1. Li$_2$Tc(CO)$_4$Cl$_2$ (space group P2$_1$/c, #14): ML-DFT-r2SCAN effective hole mass 15.2 m_e
2. BaYAgTe2S (space group Cmcm): ML-r2SCAN+rVV10 effective hole mass 0.52 m_e
3. RbKPdBr$_4$ (space group P$\bar{1}$, #2): ML-r2SCAN+rVV10 effective hole mass 6.9 m_e
4. ThBePN (space group R-3m): ML-DFT-r2SCAN effective hole mass 0.68 m_e
5. NaBe2AlO4 (space group R-3m): ML-DFT-r2SCAN effective hole mass 1.99 m_e
6. SrYCuS$_3$ (space group Pnma, #62): ML-DFT-r2SCAN effective hole mass 1.31 m_e
7. GeNi(SeO$_3$)$_2$ (space group Cmc2$_1$, #36): ML-r2SCAN+U effective hole mass 5.6 m_e
8. CrRu$_3$(AsO$_4$)$_6$ (space group R3, #146): ML-DFT-r2SCAN effective hole mass 12.5 m_e
9. Ca2BeO3 (space group Cmcm): ML-DFT-r2SCAN effective hole mass 1.57 m_e
10. Ba$_6$SeS$_5$ (space group C2/m, #12): ML-r2SCAN+rVV10 effective hole mass 1.01 m_e
11. MnCd$_4$Se$_5$ (space group R3c, #161): ML-r2SCAN+rVV10 effective hole mass 1.13 m_e
12. K$_3$SbSe$_4$ (space group I$\bar{4}$3m, #217): ML-r2SCAN+rVV10 effective hole mass 1.40 m_e
13. Cd$_3$GeBr$_8$ (space group P$\bar{3}$m1, #164): ML-r2SCAN+rVV10 effective hole mass 2.26 m_e
14. CaSn3Se4 (space group Pm): ML-r2SCAN+rVV10 effective hole mass 0.243 m_e
15. BaBeGeO$_4$ (space group P2/c, #13): ML-DFT-r2SCAN effective hole mass 3.5 m_e
16. C$_9$H$_{13}$AgO$_4$ (space group P2$_1$, #4): ML-r2SCAN+rVV10 effective hole mass 5.7 m_e
17. Gd$_3$YTa$_{12}$O$_{36}$ (space group Cm, #8): ML-DFT-r2SCAN effective hole mass 4.5 m_e
18. BiCrF5 (space group C2/c): ML-r2SCAN+U effective hole mass 9.9 m_e
19. BaTlH$_2$I$_3$ (space group Pnma, #62): ML-r2SCAN+rVV10 effective hole mass 1.17 m_e
20. SmSrGa$_5$O$_{10}$ (space group P2$_1$/c, #14): ML-DFT-r2SCAN effective hole mass 9.6 m_e
21. MgHg$_3$Se$_4$ (space group I$\bar{4}$2m, #121): ML-r2SCAN+rVV10 effective hole mass 0.78 m_e
22. HgBe$_4$TeSe$_3$ (space group Cm, #8): ML-DFT-r2SCAN effective hole mass 0.40 m_e
23. PrCo2O4 (space group C2/c): ML-DFT-r2SCAN effective hole mass 5.5 m_e
24. Pb2CrNbO6 (space group Fm-3m): ML-r2SCAN+U effective hole mass 1.59 m_e
25. FrK3Na2Li3Br9 (space group P63): ML-r2SCAN+rVV10 effective hole mass 4.2 m_e
26. Zn$_4$Be$_3$Si$_3$O$_{12}$Te (space group P$\bar{4}$3n, #218): ML-DFT-r2SCAN effective hole mass 10.9 m_e
27. TlAgCoCl4 (space group I-4): ML-r2SCAN+U+rVV10 effective hole mass 3.6 m_e
28. RbBi (space group P21/c): ML-r2SCAN+rVV10 effective hole mass 1.73 m_e
29. RbNbCl$_6$ (space group C2/c, #15): ML-r2SCAN+rVV10 effective hole mass 5.4 m_e
30. WSeO$_6$ (space group R3m, #160): ML-DFT-r2SCAN effective hole mass 3.4 m_e
31. Zn$_2$SnAs$_2$I$_2$ (space group P$\bar{4}$m2, #115): ML-r2SCAN+rVV10 effective hole mass 0.41 m_e
32. LiAgI2 (space group P3m1): ML-r2SCAN+rVV10 effective hole mass 1.41 m_e